Calculated results with some random noise added

{"formula": "monoclinic HfO2", "case": "W occupying one Hf site directly beside Si substituting for Hf", "xc": "approximate HSE06", "energy of the +2/+1 transition below the conduction band bottom [eV]": 2.82}